Surrogate-model predictions

Within ML-estimated HSE06, a nearest-neighbor pair of a manganese atom at an interstitial site and bismuth replacing a silicon atom in diamond cubic Si (remark: shallow levels aren't counted) is found to have an energy of the +1/0 transition below the conduction band bottom of 0.31 eV.
Within surrogate HSE06, carbon at an oxygen site next to a chlorine atom at an interstitial site in quartz-type GeO2 (remark: shallow levels aren't counted) is found to have a E_C − ε(+2/+1) of 3.72 eV.
A complex of an Al_Zr substitution and a Zr vacancy in Hf0.5Zr0.5O2 in hafnia's polar orthorhombic form, with Hf and Zr in alternate (001) planes was studied in ML-estimated HSE06 (remark: shallow levels aren't counted), where its -1/-3 thermodynamic level below the CBM equals 3.74 eV.
A gallium substitutional on silicon complexed with an interstitial vanadium atom in 4H-silicon carbide was studied in ML-estimated HSE06 hybrid DFT (remark: shallow levels aren't counted), where its (2+/+) charge transition level below the CBM equals 2.08 eV.